# Output of a DFT surrogate for materials that may not exist (not first-principles results)

formula; space group; method; vib. free energy (298 K) [meV per atom]
Mg3FeGe9Si5; P-62m; ML-DFT-r2SCAN; -5
C7H12Cl3CuNO; P-1; ML-DFT-r2SCAN; 183
Zr24Ti16Te3Pt2; Pmmm; ML-DFT-r2SCAN; -28
Hg(NH2)F; Pmma; ML-r2SCAN+rVV10; 129
ZnAs2Ti2O10; Cm; ML-DFT-r2SCAN; 50
LiGeSeS; P-1; ML-DFT-r2SCAN; -14
calcium zinc manganese fluoride (CaZnMn2F8); Cmmm; ML-r2SCAN+U; 6
HIrCO6; P-31c; ML-DFT-r2SCAN; 100
zinc titanium oxide (ZnTi4O8); P2/m; ML-r2SCAN+U; 44
Zn4P6N12S; I-43m; ML-DFT-r2SCAN; 86
Mg3V2Zn18; Fd-3m; ML-DFT-r2SCAN; -28
CrTeO4; P43; ML-r2SCAN+rVV10; 50
Ba3SiF10; Cmcm; ML-DFT-r2SCAN; 9
Mg2Te2O7; Cm; ML-DFT-r2SCAN; 44
Cu3TaTeCl2S; Cm; ML-DFT-r2SCAN; -30
AlCdCu3Ge2Se6S2; Fmm2; ML-DFT-r2SCAN; -26
Co4P6N12O; I-43m; ML-DFT-r2SCAN; 88
cadmium molybdenum selenide (CdMoSe4); P-3m1; ML-r2SCAN+rVV10; -35
AgZr2TeO6; P1; ML-r2SCAN+U; 22
AsPN; P-31m; ML-DFT-r2SCAN; 34
manganese telluride (Mn5Te8); C2/m; ML-r2SCAN+rVV10; -51
cadmium zinc sulfide (CdZnS2); Pmn21; ML-r2SCAN+rVV10; -18
NiSe2O6F2; P-1; ML-r2SCAN+rVV10; 43
Al3Tl3Ga6Ag6S20; P1; ML-r2SCAN+rVV10; -20